Estimates for ideal, clean interfaces

Q: What does surrogate r2SCAN+rVV10 give for I4/mmm TiH2(101) deposited on P6/mmm ZrB2(10-11)?
A: The work of separation W_sep is 2.66 J/m².

Task: estimate the surrogate r2SCAN+rVV10 result for Fddd TiGe2(010) on P63/mmc Cd(0001).
Answer: work of separation W_sep 1.37 J/m²

Q: What does surrogate r2SCAN+rVV10 give for Fd-3m SrPd2(111) deposited on Cmcm NiB(010)?
A: The work of separation W_sep is 2.27 J/m².

Task: estimate the surrogate r2SCAN+rVV10 result for P-3m1 PdTe2(0001) deposited on P63/mmc Li3P(0001) (remark: this method failed a lab check: work of separation).
Answer: work of separation W_sep 0.81 J/m²

Task: estimate the surrogate r2SCAN+rVV10 result for Pm-3m Na3OCl(100) deposited on P42/mnm SnO2(100).
Answer: work of separation W_sep 1.18 J/m²

Task: estimate the surrogate r2SCAN+rVV10 result for P6/mmm ZrB2(0001) on Immm Sr2PdO3(001) (remark: this method failed a lab check: work of separation).
Answer: work of separation W_sep 2.88 J/m²

Task: estimate the surrogate r2SCAN+rVV10 result for I4/mmm TiAl3(112) deposited on I4/mcm CoSn2(101).
Answer: work of separation W_sep 2.09 J/m²

Q: What does surrogate r2SCAN+rVV10 give for the Zn(0001)/B-ended ReB2(0001) interface (remark: this method has passed no lab check, and failed one on pairs that react)?
A: The work of separation W_sep is 1.21 J/m².

Task: estimate the surrogate r2SCAN+rVV10 result for R-3m Bi(01-12) deposited on I222 Ag2BaSnSe4(001) (remark: this method failed a lab check: work of separation).
Answer: work of separation W_sep 0.34 J/m²

Task: estimate the surrogate r2SCAN+rVV10 result for Fd-3m Ge(100) on Fm-3m NaI(100).
Answer: work of separation W_sep 0.34 J/m²

Q: What does surrogate r2SCAN+rVV10 give for R-3m CaCN2(11-20) deposited on Fm-3m NiO(100)?
A: The work of separation W_sep is 0.9 J/m².

Q: What does surrogate r2SCAN+rVV10 give for Cmcm Nb2B3(010) deposited on P-3m1 Pr2O2S(0001) (remark: this method failed a lab check: work of separation)?
A: The work of separation W_sep is 2.06 J/m².